Machine-learning estimates, not calculations

{"compound": "interface between Zn(0001) and WSi2(110)", "method": "surrogate r2SCAN+rVV10", "remark": "this method has passed no lab check, and failed one on pairs that react", "interfacial work of separation [J/m2]": 2}
{"compound": "P-6m2 MoC(10-10) on F-43m GaSb(100)", "method": "surrogate r2SCAN+rVV10", "remark": "this method failed a lab check: work of separation", "interfacial work of separation [J/m2]": 1.77}